Machine-learning estimates for materials that may not exist:

[ML-r²SCAN+rVV10] Sn2ZnSb (No. 122): ħω_p = 3.87 eV
[ML-r²SCAN] V2LiCsO6 (No. 15): shear modulus = 12.6 GPa
[ML-GGA-PBEsol] Y6Nb2CuRu9 (Pm-3m): bulk elastic modulus = 160 GPa
[ML-r²SCAN] LaRh2Al3 (P6/mmm): bulk elastic modulus = 124 GPa
[ML-r²SCAN] BGe (No. 198): direction-averaged coefficient of linear thermal expansion (CLTE) at 300 K = 6.5 ppm/K
[ML-r²SCAN] CuV8AlYSi (No. 124): resistivity ρ at 300 K = 114 uOhm cm
[ML-r²SCAN with HSE06's shift] (BaO)0.601(Ta2O5)0.273(Al2O3)0.126 glass (remark: a learned potential made the glass; this method failed a lab check): predicted E_Tauc = 5.30 eV
[ML-r²SCAN+rVV10] amorphous B64Si36 at 2.179 g/cm³ (remark: a learned potential made the glass): Young's modulus E = 163 GPa
[ML-r²SCAN+rVV10] Ir4BaSb12 (No. 204), (100) surface plane: γ_surf = 0.94 J/m2
[ML-r²SCAN, quasi-harmonic to first order] Bi3Ag2LiS6 (No. 12): mean linear thermal expansion coefficient at 300 K from r2SCAN = 22.8 ppm/K
[an ML model of a dielectric-dependent hybrid+SOC] PbHf0.75Ti0.25O3/KNbO3 interface, strained to GdScO3 (001) (remark: this method failed a lab check): conduction-band edge of KNbO3 above that of PbHf0.75Ti0.25O3 = -1.12 eV
[ML-r²SCAN] InCoLa3 (No. 221), (100) surface plane: γ_surf = 0.74 J/m2
[ML-r²SCAN] Pt7PdLa24Sr8 (No. 11): ħω_p = 1.35 eV
[ML-HSE] Nb2Cs5S4F9 (No. 25), Va_F defect (remark: further charges may be stable): acceptor level (0/−) above E_v = 1.80 eV
[ML-r²SCAN] Li3PSe4 (No. 31): electronic dielectric constant = 4.51
[ML-r²SCAN] Li3NaF4 (No. 221) (remark: without LO-TO splitting): highest-frequency Γ mode without LO–TO splitting = 409 cm^-1
[ML-r²SCAN+rVV10] amorphous Hf55Te25As20 oxide (remark: a learned potential made the glass): E_form = -2.61 eV atom⁻¹
[ML-r²SCAN] Ti6CO2 (Pnnm): ħω_p = 2.31 eV
[ML-r²SCAN+rVV10] amorphous Si55P45 oxynitride with 45% N (remark: a learned potential made the glass): E_form = -1.79 eV atom⁻¹
[ML-r²SCAN] Nb3O7Cl (No. 115) (remark: without LO-TO splitting): highest-frequency Γ mode without LO–TO splitting = 929 cm^-1
[ML-r²SCAN] fcc Au, isolated Sb solute atom: solution energy relative to the elemental solute = 0.60 eV
[ML-r²SCAN+rVV10] HgF2(110) on top of ZnGa2S4(100) (remark: this method failed a lab check): work of separation = 0.69 J/m2
[ML-r²SCAN] FeIrAs6 (C2/m), (20-1) surface: γ_surf = 1.04 J/m2
[ML-r²SCAN] GeSb2O7 (No. 115), neutral Va_O defect, under oxygen-rich conditions: defect formation enthalpy ΔH_f = 2.65 eV